Estimates for ideal, clean interfaces

At the ML-r2SCAN+rVV10 level, Re(0001) [P63/mmc] on top of TbAs(100) [Fm-3m] shows a work of separation of 2.5 J/m². At the ML-r2SCAN+rVV10 level, TmTl(110) [Pm-3m] on top of Si3Ge(112) [P-4m2] [diamond structure (110)] (remark: this method failed a lab check: work of separation) shows a work of separation of 2.4 J/m². According to ML-r2SCAN+rVV10, ZrTe5(010) [Cmcm] on top of HoRh(111) [Pm-3m] has a work of separation of 1.9 J/m². According to ML-r2SCAN+rVV10, Mo(110) bonded to K-terminated cubic perovskite-structured KMgF3(001) (remark: this method failed a lab check: a work of adhesion's change between two substrates) has a work of separation of 0.3 J/m².